Approximate values: calculated results with some random noise added.

Note that the approximate r2SCAN meta-GGA GB segregation free energy for Rh-doped Au at 550 K is 0.0 eV.
If you need the bulk-to-interface segregation energy ΔE_seg (GaN bulk reference) for Sn in place of Al or Ga at the interface of AlN on GaN(0001) (0.71×10¹⁴ per cm²), approximate r2SCAN meta-GGA gives about 0.19 eV.
With approximate HSE06 hybrid DFT, the binding energy of the complex (positive if bound) for neutral pair from neutral constituents for a complex of a substitutional As dopant and a H interstitial defect (As_Ge–H_i) in diamond-cubic Ge is 1.60 eV.
Q: What is the approximate HSE06+SOC segregation energy relative to the bulk for the sulfur dopant replacing silicon at site 3 of atomic plane 3 (coordinated by 4 Si) at the interface between silicon and amorphous Hf0.50Si0.50, sample 4? A: about -1.32 eV.
For a system consisting of Ge_i migration in ordered Hf0.5Zr0.5O2 (Pc, ordered ferroelectric, 4+ charge state), the approximate r2SCAN meta-GGA energy barrier for migration along [1 0 0] is about 1.9 eV.
The approximate PBE0 prediction for the metastable (2-/3-) triple acceptor level above the valence band of a complex of Mg incorporated on the Hf sublattice and Sr incorporated on the Hf sublattice (MgHf–SrHf) in monoclinic HfO2 (remark: the host may rearrange around Mg_Hf–Sr_Hf(-2)) is 2.64 eV.
Method: approximate HSE06 hybrid DFT; property: binding energy of the complex (positive if bound) for (Mg_Cu-Zn_Cu)^2+ from Mg_Cu^+ + Zn_Cu^+; structure: a complex of Mg incorporated on the Cu sublattice and Zn incorporated on the Cu sublattice (MgCu–ZnCu) in cuprite Cu2O; value: about -0.09 eV.
The short answer is that the approximate r2SCAN meta-GGA solute–vacancy binding energy E_b (E_b > 0 for attraction) for Cu migration by the vacancy mechanism in Ir (Fm-3m, fcc, on Ir's site, paired with a vacancy of Ir) is -0.06 eV.
In this work, the E_v(CuAlS2) - E_v(Cu2ZnGeS4) for a CuAlS2(110)/Cu2ZnGeS4(110) junction at the approximate r2SCAN+rVV10 with HSE06 band edges level is about 0.76 eV.
The predicted GB segregation energy E_seg per defect for a Σ9(221) grain boundary in Cu with C at interstitial site 3, using approximate HSE06 (VASP, on a learned potential's structure, coarse mesh), is about -0.67 eV.
Within the approximate r2SCAN meta-GGA approximation, the solute–vacancy binding energy E_b (E_b > 0 for attraction) for Sn migration by the vacancy mechanism in Nb (Im-3m, bcc, on Nb's site, paired with a vacancy of Nb) takes the value about 0.44 eV.
The approximate r2SCAN+rVV10 with HSE06 band edges data give the E_v(WSSe) - E_v(CdCl2) for CdCl2 on WSSe (remark: this method failed a lab check: barrier for holes) as about 3.74 eV.
